Within ML-r²SCAN+rVV10 with HSE06 band edges, a film of hexagonal TaB2(10-11) on cubic CdS(100) (remark: this method failed a lab check) is found to have an electron barrier of 0.45 eV.
MgPd on 4H-SiC(0001) was studied in ML-r²SCAN with HSE06 band edges (remark: this method failed a lab check), where its electron barrier equals 1.48 eV.
Within ML-r²SCAN, quasi-harmonic to first order, Lu2NbPO8 (Cmc2_1) is found to have a mean linear thermal expansion at 300 K by r2SCAN of 5.2 10⁻⁶/K.
Sc3AsO6 (P4_2) was studied in ML-r2SCAN meta-GGA (remark: without LO-TO splitting), where its highest zone-center phonon frequency equals 733 cm⁻¹.